Estimates, from a fitted model

For each compound: ML-estimated band gap [electron volts]; ML-estimated rigidity modulus [GPa]; ML-estimated volume per atom [Å³]; ML-estimated formation enthalpy [eV/atom]
Ge0.83Sn0.17Te = 0.59 17.7 28.1 -0.23
Rb₃CuCl₅ (space group #140) = 2.1 6.5 30.2 -1.76
ReSO = 1.3 98 13.84 -1.00
CsPbF₂.₅₄Cl₀.₄₆ = 4.2 10.9 24.1 -2.46
Ba2As1.2Sb0.8S5 = 1.9 17.0 27.5 -1.24
K0.99Rb0.01Br = 7.2 7.6 36.2 -2.04
terbium(III) selenide = 1.8 34.3 24.7 -2.11
Sr2HoTaSi3O12 = 5.2 57 13.45 -3.37
LiTa₃(CaO₃)₄ = 4.8 70 12.31 -3.25
Cu₂Zn₀.₁₆Mg₀.₈₄SnS₄ = 1.6 25.6 20.5 -0.72
Ho(InS₂)₃ = 1.2 28.3 22.0 -1.14
GaTe₀.₂₃Se₀.₇₇ = 1.8 18.2 25.6 -0.75
V₀.₂Cr₀.₈S₂ (space group #194) = 0.63 37.7 17.04 -0.82
Nd₂NiSe₄ = 0.9 32.0 23.0 -1.60
H₀.₀₅Cd₀.₉Mn₀.₁P₂ = 1.5 27.4 21.9 -0.18
Li₂CdGeSe₄ = 2.2 15.0 24.3 -0.86
Nd₂.₂₅Pr₀.₇₅WCl₃O₆ = 3.5 46.8 15.77 -3.09
SrRu₀.₅₇Al₀.₄₃O₃ = 1.3 81 11.75 -2.58
CuIn₀.₄₆Ga₀.₅₄Se₂ = 1.3 25.7 23.0 -0.55
Tl2NaCeI6 = 2.4 6.4 42.0 -1.24
Rb₂NaTlI₆ = 2.2 5.0 44.2 -1.14
Sr₃.₆Ho₀.₄Sb₃ = 1.0 22.1 34.6 -1.15
P₀.₀₄As₁.₉₆Se₃ = 1.9 13.2 26.0 -0.16
Ba4P5N11 = 4.3 59 14.27 -1.15
Cd₀.₀₅Zn₀.₉₅AlSbTe (space group #160) = 1.9 26.5 28.6 -0.43
Li₂ZnGe₀.₂Si₀.₈ = 0.9 39.5 15.54 -0.31
Ce₀.₈₅Tl₂In₀.₁₅P₂S₇ = 2.3 13.2 25.4 -0.83
Zn₁₂H₁₈Ir₂Se₇ = 2.6 19.4 14.35 -0.33
ZnBi2Se4 (space group Cccm) = 0.80 17.6 27.1 -0.44
CsAlTe₃O₈ = 4.1 22.6 17.10 -1.74
B₀.₀₄C₀.₉₆ = 3.4 250 7.08 0.02
Ba₇Zn₅As₈ = 0.71 27.5 28.2 -1.00